Estimates for ideal, clean interfaces

We ran ML-estimated r²SCAN+rVV10 on Bi(01-15) deposited on Mo5Si3(110) and found that its interfacial work of separation is 2.07 J m⁻².
We ran ML-estimated r²SCAN+rVV10 on NiSi(011) deposited on ErMg(100) and found that its interfacial work of separation is 3.56 J m⁻².
When NiSb(10-11) deposited on Cu6Sn5(001) is calculated with ML-estimated r²SCAN+rVV10, the interfacial work of separation is 2.16 J m⁻².
We ran ML-estimated r²SCAN+rVV10 on YB2(10-11) deposited on SrCaGe(001) (remark: this method failed a lab check: work of separation) and found that its interfacial work of separation is 1.21 J m⁻².
We ran ML-estimated r²SCAN+rVV10 on R-3c Ni3C(11-23) on Pnnm Pd2B(101) and found that its interfacial work of separation is 3.63 J m⁻².
When YZn(111) deposited on HfIr3(111) is calculated with ML-estimated r²SCAN+rVV10, the interfacial work of separation is 3.79 J m⁻².
We ran ML-estimated r²SCAN+rVV10 on TbMg(110) deposited on FeNi3(100) and found that its interfacial work of separation is 3.33 J m⁻².
When P63/mmc AlTi4N3(0001) on Pm-3m TaIr3(111) is calculated with ML-estimated r²SCAN+rVV10, the interfacial work of separation is 5.73 J m⁻².